Estimated by a model fitted to DFT

## monoclinic HfO2, Fe-on-Hf substitution adjacent to interstitial Ni
ML-HSE06 hybrid DFT results
binding energy (positive if they attract) (Fe_Hf(-1) + Ni_i(+1) → Fe_Hf–Ni_i(0)): 1.02 eV

## 4H-SiC, Ag-on-Si substitution adjacent to a Mo-on-Si substitution
ML-estimated HSE06 hybrid DFT results
remark: shallow levels aren't counted
transition level above valence band (+1/0): 0.76 eV